PdCu7Zn4 (Cm, no. 8) by ML-r²SCAN -> plasma frequency 7.3 eV
Sr2(BO3)Br (R3m, no. 160) by ML-r2SCAN and HSE06 -> electronic permittivity 2.8